Estimated by a model fitted to DFT

| crystal | theory | work of separation [J/m²] |
|---|---|---|
| cobalt disulfide (100)/palladium monosilicide (011) | estimated r2SCAN+rVV10 | 1.23 |
| Pd₂Ge(101̄0)/dizirconium silicide (101) | estimated r2SCAN+rVV10 | 3.5 |